Surrogate-model predictions

ML-predicted DFT-HSE06 run on baddeleyite-type hafnium oxide, Na–W complex (Naᵢ–W_Hf) (remark: shallow levels aren't counted) finished: charge-state transition level (2-/3-) referenced to the VBM = 5.55 eV
surrogate DFT-HSE06 run on 4H-silicon carbide, N–Sb complex (Nᵢ–Sb_Si) finished: pairing energy (Sb_Si⁺ + Nᵢ⁻ ⇌ (Sb_Si–Nᵢ)⁰, energy cost of separating the pair) = 0.49 eV